TbPd5Sn (P4/mmm, No. 123) by ML-r2SCAN -> permittivity at 633 nm (ε2) 28.9
ZrRhTaFe (P4/mmm, No. 123) by ML-r2SCAN -> permittivity at 633 nm (ε2) 21.1